Estimates, from a fitted model

For each compound: ML-estimated fundamental gap [eV]; ML-estimated θ_D [K]
HgKGeSe₃ = 2.0 150
CdRbC₃O₃N₃ = 4.7 220
Gd₀.₃₅Sb₁.₆₅Te₁.₇Se₁.₃ = 0.42 190
Zr₃SrGeN₆ = 2.6 510
Ba6BAs5O20 = 5.0 330
MnAs₄O₁₁ = 3.2 400
NaInBr₄O₁₂ = 4.8 240
FeSeS3 = 1.3 270